Rough figures, taken from calculations and perturbed at random

diamond, Al_C-C_i complex
functional: approximate HSE06
remark: the host may rearrange around Al_C–C_i(-3)
energy released by the reaction Al_C(-1) + C_i(-2) → Al_C–C_i(-3): 2.31 eV

wurtzite AlN (P63mc), zinc replacing an aluminum atom next to a vacancy on the nitrogen site
functional: approximate HSE06
association energy for Zn_Al(-1) + v_N(+2) → Zn_Al–v_N(+1): 2.09 eV

SiGe, ordered as zinc blende (the real alloy is random), one F atom in an interstitial position with an interstitial F atom as its nearest neighbour
functional: approximate HSE06
remark: F_i–F_i(0) can rearrange into a lower defect; F_i(+1) can rearrange into a lower defect; F_i can rearrange into a lower defect
charge-conserving binding energy for F_i(-1) + F_i(+1) → F_i–F_i(0): 1.27 eV

beta-Si3N4 (P63/m), first-neighbour pair formed by the Hf-on-Si substitution and the O-on-N substitution
functional: approximate HSE06
binding energy (positive if they attract) (Fermi level at the valence band's top): 0.78 eV

4H-SiC, complex of a vacancy on the Si sublattice and a vacancy on the Si sublattice at nearest-neighbour separation
functional: approximate HSE06
remark: v_Si–v_Si(-3) can rearrange into a lower defect; the host may rearrange around v_Si–v_Si(-3); v_Si can rearrange into a lower defect
binding energy for v_Si(-2) + v_Si(-1) → v_Si–v_Si(-3): -0.57 eV

monoclinic HfO2, W_Hf-H_i pair
functional: approximate HSE06
complex binding energy, W_Hf(0) + H_i(+1) → W_Hf–H_i(+1): 0.14 eV

bixbyite In2O3, complex of a Hf_In substitution and N replacing an O atom
functional: approximate HSE06
complex binding energy with E_F at mid-gap: -0.41 eV

CaF2 (Fm-3m), single Ca vacancy and the F vacancy on neighbouring sites
functional: approximate HSE06
remark: the host may rearrange around v_Ca–v_F(+2); a lower state of v_Ca–v_F(+2) may be missing; the host may rearrange around v_Ca(+1); a lower state of v_Ca(+1) may be missing
pair binding energy for a Fermi level at the host's own trapped hole's level: 0.14 eV

α-Al2O3, Zr_Al substitutional defect with substitutional C on the Al site as its nearest neighbour
functional: approximate HSE06
remark: C_Al–Zr_Al(-3) has rearranged away from the named sites; the host may rearrange around C_Al–Zr_Al(-3); the host may rearrange around C_Al(-3)
fixed-charge binding energy for C_Al(-3) + Zr_Al(0) → C_Al–Zr_Al(-3): 2.79 eV

silicon, nearest-neighbour pair of the Si monovacancy and the Al_Si substitutional defect
functional: approximate HSE06
complex binding energy for total charge -2: 1.32 eV

wurtzite GaN, nearest-neighbour pair of the S-on-N substitution and an interstitial F atom
functional: approximate HSE06
remark: F_i can rearrange into a lower defect
binding energy evaluated at mid-gap: 0.41 eV

Hf0.5Zr0.5O2 in hafnia's polar orthorhombic form, with Hf and Zr in alternate (001) planes, Ga_Hf-W_Hf complex
functional: approximate HSE06
remark: a level of Ga_Hf–W_Hf may be missing
pair binding energy at total charge +2: 0.29 eV